Properties predicted by machine learning for real and hypothetical materials:

Q: What does ML-r2SCAN+U+rVV10 give for Ir2MnF12(001) (space group P-1, #2)?
A: The surface energy is 0.23 J/m2.

Q: What does ML-r2SCAN with HSE06 band edges give for a film of IrSn on 3C-SiC (001) (remark: this method failed a lab check)?
A: The electron barrier is 0.75 eV.

Q: What does ML-HSE06 + spin-orbit coupling give for Hg0.1875Cd0.8125S/In0.375Al0.625As on GaSb(001) (remark: this method failed a lab check)?
A: The electron barrier from the first layer into the second is 0.67 eV.

Task: estimate the ML-r²SCAN result for TiLaGe(001) (space group P4/nmm, #129).
Answer: surface energy 0.48 J/m2